# Output of a DFT surrogate for real and hypothetical materials (not first-principles results)

crystal	space group	case	theory	E_f (close antisite pair) [eV]
ordered Mg0.25Cd0.75Te	No. 121	Cd_Mg + Mg_Cd antisite pair, charge: 0	ML-r²SCAN+rVV10	0.00